{"formula": "B7 In24 Ir1 N32", "sg": "P1, #1", "xc": "ML-DFT (r2SCAN)", "electronic permittivity by r2SCAN": 7.50}
{"formula": "Cs2 I4 S1 Tl4", "sg": "P4mm, #99", "xc": "ML-hybrid DFT (HSE06)", "electronic permittivity": 4.63}